NaCu3V4O12 (Im-3), (301) surface
functional: ML-r2SCAN
surface formation energy: 0.9 J m-2